Estimated by a model fitted to DFT

P4/mmm Sr2Nb5O9(001) on P-6m2 MoP(0001) by ML-r²SCAN+rVV10 -> work of separation per unit area 2.72 J/m2
cubic FeNi3(110) deposited on cubic Co2FeAl(111) by ML-r²SCAN+rVV10 -> work of separation per unit area 5.32 J/m2
hexagonal LaZn5(0001) deposited on tetragonal TiAl(001) by ML-r²SCAN+rVV10 -> work of separation per unit area 3.72 J/m2
orthorhombic LaScO3(100) deposited on cubic ScF3(110) by ML-r²SCAN+rVV10 -> work of separation per unit area 2.14 J/m2
tetragonal NbPd3(001) deposited on tetragonal WB(001) by ML-r²SCAN+rVV10 -> work of separation per unit area 4.89 J/m2
cubic FeSi(110) deposited on trigonal GeO2(10-11) by ML-r²SCAN+rVV10 -> work of separation per unit area 1.51 J/m2
orthorhombic Ir3Si4(100) deposited on tetragonal V3B2(100) by ML-r²SCAN+rVV10 -> work of separation per unit area 4.45 J/m2
cubic LuS(100) deposited on cubic HfIr3(100) by ML-r²SCAN+rVV10 -> work of separation per unit area 3.8 J/m2
Pm-3m CoGa(111) on P63/mmc Zr2InN(0001) by ML-r²SCAN+rVV10 -> work of separation per unit area 4.66 J/m2
C2/m Sr2Ru3O10(10-1) on P4/nmm PbClF(001) by ML-r²SCAN+rVV10 (remark: this method failed a lab check: work of separation) -> work of separation per unit area 0.54 J/m2
Fm-3m Pt(100) on Pnma Sr3GeO(010) by ML-r²SCAN+rVV10 (remark: this method failed a lab check: work of separation) -> work of separation per unit area 2.35 J/m2
cubic NiAl(110) deposited on orthorhombic CaCl2(110) by ML-r²SCAN+rVV10 (remark: this method failed a lab check: work of separation) -> work of separation per unit area 0.32 J/m2
monoclinic Pt3Si(11-1) deposited on cubic GaN(111)A by ML-r²SCAN+rVV10 (remark: this method failed a lab check: work of separation) -> work of separation per unit area 3.48 J/m2
WO3(010) (monoclinic tungsten trioxide structure) covered by Mo(110) by ML-r²SCAN+rVV10 (remark: this method failed a lab check: a work of adhesion's change between two substrates) -> interface separation energy 1.95 J/m2
I4/mmm La2BiO2(101) on Fm-3m Co2FeAl(110) by ML-r²SCAN+rVV10 -> work of separation per unit area 1.79 J/m2
rhombohedral CaCN2(11-20) deposited on cubic K2Te(110) by ML-r²SCAN+rVV10 -> work of separation per unit area 0.69 J/m2